## hexagonal SrPt₃ZnGa [No. 191]
ML-DFT (r2SCAN) results
volume: 18.4 Å³ per atom

## monoclinic SrO₃ [No. 14]
ML-DFT (r2SCAN) results
strongest infrared line's intensity: 221 km/mol

## hexagonal Sr₇Cl₂F₁₂ [No. 174], at T = 300 K
ML-DFT (r2SCAN) results
lattice thermal conductivity: 1.62 W/(m K)

## NaIrBi [I4/mmm]
ML-r2SCAN+rVV10 results
volume: 23.5 Å³ per atom